Estimated by a model fitted to DFT

According to ML-estimated r²SCAN+rVV10, the TaC (100)/InTe (100) interface has an interfacial work of separation of 1.3 J/m².
According to ML-estimated r²SCAN+rVV10, the Pd3S (001)/IrSi (011) interface has an interfacial work of separation of 2.6 J/m².
At the ML-estimated r²SCAN+rVV10 level, the NbGa3 (101)/SrBi2O4 (100) interface (remark: this method failed a lab check: work of separation) shows an interfacial work of separation of 0.5 J/m².
At the ML-estimated r²SCAN+rVV10 level, P-3m1 CaCd2P2(0001) on I4/mmm Rb2HgO2(101) shows an interfacial work of separation of 0.7 J/m².
According to ML-estimated r²SCAN+rVV10, the Au (111)/Sr2SnS4 (100) interface (remark: this method failed a lab check: work of separation) has an interfacial work of separation of 0.6 J/m².
According to ML-estimated r²SCAN+rVV10, the MnSb (10-11)/Ti2AlC (0001) interface has an interfacial work of separation of 3.4 J/m².
At the ML-estimated r²SCAN+rVV10 level, the cubic NbN (100)/Ni3P (100) interface shows an interfacial work of separation of 3 J/m².
At the ML-estimated r²SCAN+rVV10 level, the Pt2Si (112)/HfB2 (0001) interface shows an interfacial work of separation of 5 J/m².
At the ML-estimated r²SCAN+rVV10 level, Im-3m Nb(100) on Cmc21 K2S3(010) (remark: this method failed a lab check: work of separation) shows an interfacial work of separation of 3.7 J/m².
At the ML-estimated r²SCAN+rVV10 level, the NbC (100)/TaTe4 (110) interface shows an interfacial work of separation of 0.5 J/m².
At the ML-estimated r²SCAN+rVV10 level, P4/mmm FeNi(101) on Fm-3m CeO2(111) (remark: this method failed a lab check: work of separation) shows an interfacial work of separation of 2.2 J/m².
According to ML-estimated r²SCAN+rVV10, P63/mmc Nb4AlC3(0001) on Fm-3m TiN(100) has an interfacial work of separation of 2.6 J/m².
At the ML-estimated r²SCAN+rVV10 level, Fm-3m Cu(111) on Pbam Y4C5(110) shows an interfacial work of separation of 2.3 J/m².
According to ML-estimated r²SCAN+rVV10, the CuAlS2 (101)/InGaP2 (112) [zincblende (110)] interface has an interfacial work of separation of 1 J/m².
At the ML-estimated r²SCAN+rVV10 level, the YRh2 (110)/Bi4Se3 (0001) interface shows an interfacial work of separation of 2 J/m².
At the ML-estimated r²SCAN+rVV10 level, Mg(0001) on TiO2(110) (brookite structure) (remark: this method failed a lab check: a work of adhesion's change between two substrates) shows an interfacial work of separation of 1.5 J/m².
According to ML-estimated r²SCAN+rVV10, the LuRh2 (110)/PbSe (100) interface (remark: this method failed a lab check: work of separation) has an interfacial work of separation of 1.9 J/m².
According to ML-estimated r²SCAN+rVV10, the ScRh3 (100)/NaMgF3 (101) interface (remark: this method failed a lab check: work of separation) has an interfacial work of separation of 1.1 J/m².
According to ML-estimated r²SCAN+rVV10, the VN (100)/PdGe (011) interface has an interfacial work of separation of 1.4 J/m².
According to ML-estimated r²SCAN+rVV10, the CaHI (001)/KInTe2 (211) interface has an interfacial work of separation of 0.2 J/m².
According to ML-estimated r²SCAN+rVV10, Ga(010) on BaO-ended BaSnO3(001) (cubic perovskite structure) (remark: this method failed a lab check: a work of adhesion's change between two substrates) has an interfacial work of separation of 0.9 J/m².
At the ML-estimated r²SCAN+rVV10 level, the TiGe2 (010)/WC (11-20) interface shows an interfacial work of separation of 3.5 J/m².
According to ML-estimated r²SCAN+rVV10, the Hf3Ge2 (111)/ZnGeP2 (110) interface (remark: this method failed a lab check: work of separation) has an interfacial work of separation of 2.8 J/m².
At the ML-estimated r²SCAN+rVV10 level, Fm-3m ScS(100) on Fddd TiGe2(010) shows an interfacial work of separation of 1.1 J/m².